amorphous 41.4La$_{2}$O$_{3}$-31Y$_{2}$O$_{3}$-27.6SiO$_{2}$ (mol%) / an ML model of a learned potential / specific mass: 5.3 g/cc
amorphous Si$_{0.65}$Mg$_{0.35}$O$_{1.414}$N$_{0.157}$ / ML-r2SCAN+rVV10 (remark: a learned potential made the glass) / E: 98 GPa
RbIO$_{3}$(11-20) (R3m) covered by Mo$_{2}$B(001) (I4/mcm) / ML-r2SCAN+rVV10 with HSE06 band edges (remark: this method failed a lab check) / Schottky barrier height for electrons: 1.3 eV
amorphous 63HfO$_{2}$-22GeO$_{2}$-15TiO$_{2}$ (mol%) / ML-r2SCAN+rVV10 (remark: a learned potential made the glass) / formation energy: -3.2 eV atom⁻¹